Crystal	Space group	System	Functional	Remark	Charge-state transition level (0/-1) referenced to the VBM [eV]
triclinic C18H18Cl2O	P-1, #2	Mn incorporated on the H sublattice	ML-r²SCAN with HSE06 band edges	further charges may be stable	3.52
potassium magnesium fluoride (KMgF3)	Pm-3m	substitutional sulfur on the fluorine site (S_F)	ML-DFT-HSE06	further charges may be stable	5.38
Cd3ZnTe4	I-42m	interstitial Zn	ML-DD-RSH-CAM	further charges may be stable	2.16
In2GeS4	Pnma	substitutional phosphorus on the sulfur site (P_S)	ML-r²SCAN with HSE06 band edges	further charges may be stable	0.33
PtSiSb	Pbca	Mn on Sb's site	ML-r²SCAN with HSE06 band edges	further charges may be stable	0.08
zincblende calcium oxide	-	substitutional nitrogen on the oxygen site (N_O)	ML-r²SCAN with HSE06 band edges	further charges may be stable	2.82
aluminum nitride (AlN)	P6_3mc	substitutional beryllium on the aluminum site (Be_Al)	ML-PBE0	further charges may be stable	1.32
Sr2ZnPdO5	Cmc2_1	substitutional thorium on the palladium site (Th_Pd)	ML-r²SCAN with HSE06 band edges	further charges may be stable	1.82
Ba2Cr2TeO9	P-1	tellurium-on-barium antisite defect (Te_Ba)	ML-DFT-HSE06	further charges may be stable	2.51
cesium tantalate (CsTaO3)	P4mm	substitutional nitrogen on the oxygen site (N_O)	ML-r²SCAN with HSE06 band edges	further charges may be stable	1.80
La2O2Se	P-3m1	N on O's site	ML-r²SCAN with HSE06 band edges	further charges may be stable	0.73
Ga2B4Te6Se3	I4_1/amd	substitutional fluorine on the tellurium site (F_Te)	ML-r²SCAN with HSE06 band edges	further charges may be stable	1.04
barium zirconate (BaZrO3)	R-3c	substitutional niobium on the zirconium site (Nb_Zr)	ML-DFT-HSE06	further charges may be stable	4.31
hafnium diselenide (HfSe2)	R-3m	substitutional lutetium on the hafnium site (Lu_Hf)	ML-DFT-HSE06	further charges may be stable	0.00
rhodium vanadate (RhVO4)	Cmcm	substitutional silicon on the vanadium site (Si_V)	ML-r²SCAN with HSE06 band edges	further charges may be stable	0.85
Cs2Rb4Zn3H12	Cmmm	substitutional lithium on the zinc site (Li_Zn)	ML-r²SCAN with HSE06 band edges	further charges may be stable	1.57
ZrO2	Pca21	La on Zr's site	ML-r²SCAN with HSE06 band edges	further charges may be stable	0.79
cadmium sulfide (CdS)	F-43m	substitutional arsenic on the sulfur site (As_S)	ML-DFT-HSE06	further charges may be stable	1.14
In2O3	Ia-3	Mg on In's site	ML-DFT-r2SCAN	further charges may be stable	0.90
AgInGeTe4	I-4	substitutional bismuth on the indium site (Bi_In)	ML-r²SCAN+rVV10 with HSE06 band edges	further charges may be stable	1.08
Cs6PbSe4	P6_3mc	substitutional chromium on the lead site (Cr_Pb)	ML-DFT-HSE06	further charges may be stable	1.98
AgCd2InSe4	I-42m	Mg on In's site	ML-r²SCAN+rVV10 with HSE06 band edges	further charges may be stable	0.04
calcium magnesium carbonate (CaMg(CO3)2)	R-3	substitutional chlorine on the oxygen site (Cl_O)	ML-DFT-HSE06	further charges may be stable	4.68
palladium selenite (PdSeO3)	C2/m	substitutional bromine on the oxygen site (Br_O)	ML-r²SCAN+rVV10 with HSE06 band edges	further charges may be stable	1.90